Machine-learning estimates, not calculations

Ni(111) on top of ZnGa2O4(001) was studied in ML-predicted r2SCAN+rVV10 (remark: this method failed a lab check: a work of adhesion's change between two substrates), where its W_sep equals 1.67 J m⁻².
the B27-TiB(001)/α-Al(110) interface was studied in ML-predicted r2SCAN+rVV10, where its W_sep equals 3.37 J m⁻².
P-6m2 MoP(0001) on Fm-3m Ag(111) was studied in ML-predicted r2SCAN+rVV10, where its W_sep equals 2.96 J m⁻².
the L12 ThRh3(110)/monoclinic Ga2O3(100) interface was studied in ML-predicted r2SCAN+rVV10 (remark: this method failed a lab check: work of separation), where its W_sep equals 1.56 J m⁻².
P213 PdGa(110) on I23 Bi12SiO20(110) was studied in ML-predicted r2SCAN+rVV10 (remark: this method failed a lab check: work of separation), where its W_sep equals 1.31 J m⁻².
the cubic Mo3Si(100)/cubic Rb2O(100) interface was studied in ML-predicted r2SCAN+rVV10 (remark: this method failed a lab check: work of separation), where its W_sep equals 0.73 J m⁻².
the tetragonal W2B(101)/tetragonal AgInSe2(101) interface was studied in ML-predicted r2SCAN+rVV10 (remark: this method failed a lab check: work of separation), where its W_sep equals 2.38 J m⁻².
Within ML-predicted r2SCAN+rVV10, R-3c NdAlO3(10-14) on F-43m AlSb(110) is found to have a W_sep of 1.2 J m⁻².
Within ML-predicted r2SCAN+rVV10, the monoclinic Hf2Te(100)/rhombohedral La2GeI2(0001) interface (remark: this method failed a lab check: work of separation) is found to have a W_sep of 0.41 J m⁻².
P4/mbm Hf3Si2(100) on Fm-3m Na2S(110) was studied in ML-predicted r2SCAN+rVV10 (remark: this method failed a lab check: work of separation), where its W_sep equals 1.26 J m⁻².
Within ML-predicted r2SCAN+rVV10, R-3m Y2C(0001) on Fm-3m DyH2(111) is found to have a W_sep of 1.78 J m⁻².
Within ML-predicted r2SCAN+rVV10, CuZn(110) on top of Si-terminated V3Si(111) (remark: this method has passed no lab check, and failed one on pairs that react) is found to have a W_sep of 3.22 J m⁻².